Surrogate-model predictions

Within ML-r2SCAN, the 0 state of interstitially diffusing P in SiC (F-43m) (3C) is found to have a migration barrier of 1.56 eV.